Wherever a method is named below, the value is a machine-learned estimate of what it would give, not a calculation or measurement. Some random noise has been added.

Estimated segregation energy (dopant energy at the best interface site minus that inside the semiconductor) for an interstitial silver atom at the interface of HfIr₃ (relaxed from COD 1522740) on SiGe (110) (remark: an idealized interface) (surrogate DFT (r2SCAN)): about -1.3 eV.
Going by surrogate r²SCAN+rVV10, the relaxed separation energy per unit area for the Ru (0001)/rock salt-structured MgO (110) junction incorporating 0.65 ML of nitrogen (remark: this method failed a lab check: a work of adhesion's change between two substrates) should be about 1.22 J/m^2.
Here the dopant segregation energy for zinc occupying one Si site located at the SiGe (110)/HfN boundary (remark: an idealized interface) is given by surrogate DFT (r2SCAN) as -0.72 eV.
System: interstitial B next to interstitial Ru in zinc-blende GaP (F-43m); functional: surrogate hybrid DFT (HSE06); Eb for neutral pair from neutral constituents (isolated defects minus complex): 1.9 eV.
This section concerns P on O's site next to interstitial vanadium in alpha-quartz GeO2 (P3121), whose association energy for neutral defects (isolated defects minus complex) in surrogate hybrid DFT (HSE06) is 3.0 eV.
This section concerns the (Cu_i + H_i) complex in rutile (TiO2), whose E_bind (> 0 is attractive) for neutral defects in surrogate hybrid DFT (HSE06) is 0.6 eV.
The surrogate r²SCAN+rVV10 functional places the relaxed work of adhesion for an overlayer of Cu (111) on Ga₂O₃ (100) (β-gallia type) with 11.4 boron atoms per square nanometre at the buried interface (remark: this method failed a lab check: a work of adhesion's change between two substrates) at 0.7 J/m^2.
For one hafnium atom in an interstitial position at the plane of contact between Ca₅Si₃ and Ge (001) (remark: an idealized interface), we find the surrogate DFT (r2SCAN) segregation energy per atom (most stable interface position minus a position inside the semiconductor) to be about -3.3 eV.
When Tl (0001) on delafossite-structured PtCoO₂ (11-20) with oxygen at 1.38 monolayer coverage where the two meet (remark: not checked against measurements) is treated with surrogate DFT (r2SCAN), the relaxed work of separation is 1.2 J/m^2.
Density functional theory with surrogate DFT (r2SCAN) puts the solute segregation energy (energy with the dopant at its preferred interface site less that with it in the semiconductor) for an interstitial niobium atom at the interface that Si (110) forms with NbH₂ (remark: an idealized interface) at -2.4 eV.
Next is the Ce (111)-on-TiSi₂ (111) (C54 type) interface carrying an amount of boron equivalent to 1.14 ML (remark: this method has passed no lab check, and failed one on pairs that react), where surrogate r²SCAN+rVV10 puts the impurity-modified work of separation at 2.87 J/m^2.
The value we adopt for the surrogate hybrid DFT (HSE06) binding energy (neutral defects, energy released on pairing) of the (V_{O}–Ti_{i}) defect complex in ceria (cerium dioxide) (Fm-3m) is 1.6 eV.
We consider an added chromium atom on top of the layer immediately neighbouring one zirconium atom in place of a host Te atom in single-layer MoTe₂, for which the surrogate hybrid DFT (HSE06) neutral-pair binding energy is about 1.7 eV.
The entry for the P–Mn complex (P(Si)–Mnᵢ) in zinc-blende Si₀.₅Ge₀.₅ (F4̄3m, #216, ordered arrangement of the alloy atoms) records the surrogate hybrid DFT (HSE06) complex binding energy for neutral pair from neutral constituents (energy released on pairing) as 0.56 eV.
Checked the surrogate DFT (r2SCAN) impurity-modified work of separation for the Ce (001)/Zr-terminated aluminium diboride-structured ZrB₂ (0001) interface after the addition of nitrogen at 12.5 atoms per nm² (remark: not checked against measurements) and got 4.0 J/m^2.
